{"formula": "ZrW7", "sg": "Fm-3m, #225", "case": "(111)-oriented surface", "xc": "ML-RPBE", "DFT-RPBE adsorption energy E_ads of H [eV]": -0.77}
{"formula": "CoIr3", "sg": "P4/mmm, #123", "case": "(111)-oriented surface", "xc": "ML-RPBE", "E_ads of OH (RPBE) [eV]": 0.41}
{"formula": "Sc7CuSi5Sn2", "sg": "P2_1/m, #11", "case": "(31-1)-oriented surface", "xc": "ML-RPBE", "E_ads of CO (RPBE) [eV]": -1.15}
{"formula": "YMgRhAu", "sg": "F-43m", "case": "(331) surface", "xc": "ML-r²SCAN", "E_ad of O using r²SCAN [eV]": -1.66}
{"formula": "HfNb3V8", "sg": "P3m1, #156", "case": "(01-13)-oriented surface", "xc": "ML-RPBE", "E_ads of CO (RPBE) [eV]": -2.96}
{"formula": "Pt9ZnAl17", "sg": "I-4m2, #119", "case": "(116)-oriented surface", "xc": "ML-r²SCAN", "E_ad of N using r²SCAN [eV]": -0.47}
{"formula": "CaFe35Zn22Ge6", "sg": "Cmmm, #65", "case": "(001)-oriented surface", "xc": "ML-RPBE", "DFT-RPBE adsorption energy E_ads of O [eV]": -0.70}
{"formula": "Sc2Au3Zn", "sg": "P-3m1, #164", "case": "(11-20)-oriented surface", "xc": "an ML model of the study of adsorption in HSE06 (starting from r²SCAN's structures)", "HSE06 ΔE_ads(H) [eV]": -0.40}
{"formula": "Fe2SbN3", "sg": "Cmce, #64", "case": "(001)-oriented surface", "xc": "ML-RPBE", "DFT-RPBE adsorption energy E_ads of O [eV]": 1.20}
{"formula": "KNb2Fe4P4", "sg": "I4/mmm, #139", "case": "(116)-oriented surface", "xc": "an ML model of the study of adsorption in HSE06 (starting from r²SCAN's structures)", "HSE06 ΔE_ads(Cl) [eV]": -1.98}
{"formula": "FeAl3Si2", "sg": "Pbcn, #60", "case": "(110)-oriented surface", "xc": "ML-BEEF-vdW, on RPBE's structures", "adsorption energy ΔE_H calculated with the BEEF-vdW functional [eV]": -0.52}
{"formula": "MgCdSn2P4", "sg": "I-4, #82", "case": "(100)-oriented surface", "xc": "ML-RPBE", "DFT-RPBE adsorption energy E_ads of H [eV]": -0.16}